About these data: all values are estimated by a machine-learned model of the named method and are neither calculated nor measured. Some random noise has been added.

Entry for Cu(111) on RuO2(100) with 1.2e15 atoms/cm² of N trapped beneath the film (remark: not checked against measurements): ML-r2SCAN meta-GGA relaxed work of separation = 0.0 J/m².
ML-r2SCAN+rVV10 puts the relaxed adhesion energy (work per area to split the interface, minimized over which surface keeps the impurity) for Tl(0001)/KBr(001) with 13.3 P atoms per square nanometre between film and substrate (remark: this method failed a lab check: a work of adhesion's change between two substrates) at about 0.4 J/m².
This section concerns an overlayer of Pd(001) on PtCoO2(11-20) with 9.2e14 Mg atoms per square centimetre at the buried interface (remark: this method has passed no lab check, and failed one on pairs that react), whose relaxed work of separation (impurity left on the energetically preferred surface) in ML-r2SCAN+rVV10 is about 3.0 J/m².
Entry for Al(111) on LaB6(111) with an amount of Cr equivalent to 0.62 ML between them (remark: this method has passed no lab check, and failed one on pairs that react): ML-r2SCAN+rVV10 interfacial work of separation (both surfaces relaxed, impurity retained by the one that binds it more strongly) = 3.2 J/m².
The ML-r2SCAN meta-GGA functional places the relaxed work of separation for W(110) on LaScO3(100) with S at a dose of 1.1e15 cm^-2 between them (remark: not checked against measurements) at 0.4 J/m².
ML-r2SCAN+rVV10 | Nb(110) on Zr-terminated CaZrO3(010) with 1.2e15 atoms/cm² of C where the two meet (remark: this method failed a lab check: a work of adhesion's change between two substrates) | relaxed separation work (lower of the values for leaving the impurity on the film or on the substrate) | 1.5 J/m²
Estimated work of separation after relaxation for the Sb(0001)/Mo-terminated Mo3Si(001) boundary decorated with 10.5 N atoms per square nanometre (remark: not checked against measurements) (ML-r2SCAN meta-GGA): 0.2 J/m².
Going by ML-r2SCAN+rVV10, the work of separation for an interface holding 4.1 atoms of H per square nanometre between Na(110) and Ru-terminated RuSi(111) (remark: this method has passed no lab check, and failed one on pairs that react) should be about 1.8 J/m².
Entry for a film of Ir(111) on Pd2Si(0001) with a sheet density of 1.1e15 N atoms per cm² at the interface (remark: this method has passed no lab check, and failed one on pairs that react): ML-r2SCAN+rVV10 relaxed separation work (lower of the values for leaving the impurity on the film or on the substrate) = about 1.4 J/m².
The ML-r2SCAN meta-GGA interfacial work of separation (both surfaces relaxed, impurity retained by the one that binds it more strongly) for Ag(111) on Si2N2O(010) with N at an areal density of 9.3 nm^-2 where the two meet (remark: not checked against measurements) is about 0.2 J/m².
For the relaxed work of adhesion of the RuAl(110)/ScB2(10-11) stack with Zr at a dose of 9.6e14 cm^-2 between the layers (remark: this method has passed no lab check, and failed one on pairs that react), ML-r2SCAN+rVV10 yields about 3.6 J/m².
For the Pd(001)/PtCoO2(01-12) junction incorporating C at a coverage of 0.44 ML (remark: not checked against measurements), the ML-r2SCAN meta-GGA interfacial work of separation is 1.08 J/m².
With the ML-r2SCAN meta-GGA functional, the work of separation after relaxation for a layer of Pt(001) on a substrate of GaPO4(01-12) with 1.1e15 atoms/cm² of Cl sandwiched between them (remark: not checked against measurements) works out to 0.13 J/m².
We report the ML-r2SCAN+rVV10 impurity-modified work of separation for Sr(111) on N-terminated Ta2N(-12-11) with an amount of N equivalent to 1.57 ML between them (remark: this method has passed no lab check, and failed one on pairs that react) as about 2.4 J/m².
The ML-r2SCAN meta-GGA relaxed work of adhesion for an interface holding a sheet density of 7.4e14 C atoms per cm² between Mo(110) and LaAlO3(10-14) (remark: not checked against measurements) is about 1.1 J/m².
When the Cr(110)-on-PbWO4(101) interface carrying an amount of C equivalent to 0.61 ML (remark: this method failed a lab check: a work of adhesion's change between two substrates) is treated with ML-r2SCAN+rVV10, the relaxed separation work is about 0.4 J/m².
The predicted relaxed adhesion energy (work per area to split the interface, minimized over which surface keeps the impurity) for an interface holding 13.9 atoms/nm² of Cl between Ta(110) and baddeleyite-type HfO2(001) (remark: this method failed a lab check: a work of adhesion's change between two substrates), using ML-r2SCAN+rVV10, is about 0.8 J/m².
Applied to the Rh(001)-on-bixbyite-type In2O3(110) interface carrying 5.5 atoms/nm² of F (remark: this method failed a lab check: a work of adhesion's change between two substrates), ML-r2SCAN+rVV10 gives the work of separation as about 1.5 J/m².
